1. BiSc/amorphous HfSiO4 stack: ML-DFT-r2SCAN (remark: a learned potential made the glass) ideal work of separation with unrelaxed surfaces 1.25 J/m2
2. GaAu/amorphous Al2O3 stack, with 2 interfacial O atoms per nm²: ML-DFT-r2SCAN (remark: a learned potential made the glass) ideal work of separation with unrelaxed surfaces 1.79 J/m2
3. crystalline HfZr/amorphous HfSiO4 stack: ML-DFT-r2SCAN (remark: a learned potential made the glass) ideal work of separation with unrelaxed surfaces 3.14 J/m2
4. Ta3Tl/amorphous HfO2 stack, with 4.5 interfacial O atoms per nm²: ML-DFT-r2SCAN (remark: a learned potential made the glass) ideal work of separation with unrelaxed surfaces 2.70 J/m2
5. Ti3Sn/amorphous ZrO2 stack: ML-DFT-r2SCAN (remark: a learned potential made the glass) ideal work of separation with unrelaxed surfaces 3.07 J/m2
6. Tl3Hf/amorphous SiO2 stack: ML-DFT-r2SCAN (remark: a learned potential made the glass) ideal work of separation with unrelaxed surfaces 0.17 J/m2
7. Fe3Sr on amorphous Al2O3: ML-DFT-r2SCAN (remark: a learned potential made the glass) ideal work of separation with unrelaxed surfaces 1.99 J/m2
8. Ca3Mn/amorphous Al2O3 stack: ML-DFT-r2SCAN (remark: a learned potential made the glass) ideal work of separation with unrelaxed surfaces 2.78 J/m2